# A fitted model's guesses for materials that may not exist (not first-principles results)

When ScGe₄Pd₅Pt₆(112̄0) in R3m is calculated with ML-RPBE, the adsorption energy of H by RPBE is -0.36 eV.
We ran ML-r2SCAN on Ti₂Co₃(001) in I4/mmm and found that its adsorption energy of S by r2SCAN is -3.36 eV.
When Fe₂SrGe₂(001) in I4/mmm is calculated with ML-RPBE, the adsorption energy of OH by RPBE is -1.18 eV.
We ran ML-RPBE on Co₆NdSi₄(112̄1) in P6̄m2 and found that its adsorption energy of Cl by RPBE is -1.70 eV.